| Compound | Space group | System | Theory | Result |
|---|---|---|---|---|
| CaHf2MoPb2S9 | P21/c | - | ML-r2SCAN+U shifted to the HSE06 gap | estimated blueshift of the absorption onset from the bandgap 0.204 eV |
| Hf2AlGaNi6 | P4/nmm | - | ML-r2SCAN | phonon free energy at 298 K -14 meV atom⁻¹ |
| trigonal Mg4Ta2O9 | P-3c1 | temperature: 300 K | ML-r2SCAN+U | wavenumber below which vibrational modes carry 90% of the heat current 161 cm^-1 |
| rhombohedral Y3Pt2Ag4 | R3m | - | ML-r2SCAN | mean interband ε″ (800–2500 nm) 41.2 |